ML estimates for possibly hypothetical materials (not calculations):

Q: What does ML-r2SCAN+U give for CaTi4Cu4NiO12 (P-1) (remark: without LO-TO splitting)?
A: The maximum zone-center phonon frequency (no LO-TO splitting) is 760 1/cm.

Task: estimate the ML-DFT-r2SCAN result for Gd2Cr3O12 (Fddd) (remark: without LO-TO splitting).
Answer: maximum zone-center phonon frequency (no LO-TO splitting) 1008 1/cm

Q: What does ML-r2SCAN+rVV10 give for Pt3GaV8 (R-3m) (remark: without LO-TO splitting)?
A: The maximum zone-center phonon frequency (no LO-TO splitting) is 324 1/cm.

Q: What does ML-DFT-r2SCAN give for OCu2Si2 (I4/mmm) (remark: without LO-TO splitting)?
A: The maximum zone-center phonon frequency (no LO-TO splitting) is 696 1/cm.